Calculated results with some random noise added

1. monoclinic HfO2, complex of Lu occupying one Hf site and the Sr_Hf substitutional defect at nearest-neighbour separation: approximate HSE06 (remark: the host may rearrange around Lu_Hf–Sr_Hf(+2); the host may rearrange around Lu_Hf–Sr_Hf(0)) +2/0 level below the conduction band minimum 5.83 eV